Estimates, from a fitted model

# ML-estimated energy gap [eV]; ML-estimated melting point [K]; ML-estimated Debye temperature [kelvins]
SrC6O8 4.07, 670, 307
GeRh6Se11 0.50, 1400, 260
Rb2LiV0.5As0.5O4 3.68, 1100, 284
K2PbBr6 2.24, 700, 123
Hg3Te2Br0.4I1.6 2.07, 730, 105
Cd2AsSbSe5 1.47, 860, 179
Ca2YSbO6 4.17, 2400, 537
Gd0.97Eu0.03H3O3 5.71, 960, 389